# Estimates from a network trained on simulations

Er on InGaAs2(110)
functional: ML-r²SCAN
interfacial energy γ: -3.5 J/m^2

B14Mg3Si2 (No. 6)
functional: ML-r²SCAN
bulk modulus B0: 154 GPa

amorphous In38W29Si24Mg9 oxide
functional: ML-r2SCAN+rVV10
remark: a learned potential made the glass
E-modulus: 68 GPa

amorphous Hf46La38Ta16 oxide
functional: ML-r²SCAN
remark: a learned potential made the glass
low-frequency dielectric constant: 21

AgLaS3Sr (No. 62)
functional: ML-r²SCAN
electronic contribution to the dielectric constant from r2SCAN: 6.0

Ag2BeGeS4(0 0 1) slab (No. 121)
functional: ML-r2SCAN+rVV10
specific surface energy: 0.6 J/m^2

AcBiTe(1 0 1) slab (No. 62)
functional: ML-r2SCAN+rVV10
ionization energy: 4.2 eV

a-P9Te34Se57 (at.%)
functional: ML-r2SCAN+rVV10
remark: a learned potential made the glass
gravimetric density: 4.7 g/cm^3

amorphous SiO2/HfO2 gate stack with 75% W–25% Nd oxide dipole layer
functional: ML-r²SCAN
remark: a learned potential made the glass; this method failed a lab check; the HfO2 is largely crystalline
threshold voltage shift: -0.29 V

Fm-3m TiN(100) on I4/mcm Ta2Ni(110)
functional: ML-r2SCAN+rVV10
remark: this method failed a lab check
separation work: 3.4 J/m^2

Fe2Ge2P6Si3Zn (No. 2)
functional: ML-r²SCAN
formation energy from the elements: -0.2 eV/atom

Li3Ti3GaFe3O14 (C2), at 300 K
functional: ML-r2SCAN+U
lattice thermal conductivity without isotope scattering: 5 W m⁻¹ K⁻¹

C3Hf4N2Nb(1 1 0) slab (No. 139)
functional: ML-r²SCAN
work function: 2.9 eV

CdIn2Mo2S4Se4 (No. 12), neutral S monovacancy (V_S), S-rich
functional: ML-r²SCAN
ΔEf: 2.8 eV

orthorhombic ZrGe2(010)/cubic BaO(100)
functional: ML-r2SCAN+rVV10
remark: this method failed a lab check
separation work: 1.2 J/m^2

vanadium monocarbide(0001) slab (No. 194)
functional: ML-r²SCAN
work function: 4.7 eV